ML estimates (not first-principles results).

## amorphous Hf88Si7Zr5 oxynitride with 50% N
ML-r²SCAN with HSE06's shift results
remark: a learned potential made the glass; this method failed a lab check
estimated Tauc gap: 3.27 eV